ML estimates:

crystal & space group & system & method & remark & result \\
\hline
interface between Bi(0001) and rock salt-structured MgO(110) & - & - & ML-r²SCAN+rVV10 & this method failed a lab check & work of separation 0.54 J/m2 \\
Cr in Ru at 800 K & - & - & ML-DFT-r2SCAN & - & GB segregation free energy -0.18 eV \\
Mn5GeO12 & C2/m & - & ML-r²SCAN+U+rVV10 & - & effective mass of electrons 1.56 m0 \\
Sb(0001) on Na2O(110) (antifluorite structure) & - & - & ML-r²SCAN+rVV10 with HSE06 band edges & - & n-type Schottky barrier 1.22 eV \\
Ga2SeS & Pmn21 & V_Ga defect & ML-DFT-HSE06 & further charges may be stable & acceptor ionization energy (0/1-) 0.31 eV \\
Sn6RuPbO16 & R-3 & - & ML-r²SCAN+rVV10 & - & mh* 5.1 m0 \\
CdZnTe2(001) covered by NbCr2 & - & - & ML-DFT-r2SCAN & - & interface energy 0.95 J/m2 \\
Co3Sn4Ga3 & Im-3m & - & ML-DFT-r2SCAN & - & formation enthalpy 0.11 eV per atom \\